# Neural-network predictions for materials that may not exist (not simulated directly)

Formula	Space group	Functional	Electron effective mass [electron masses]
Sr2ZnTi2O7	P-421m	ML-r2SCAN	2.63
HfZrRh2Sb2	P21	ML-r2SCAN	1.18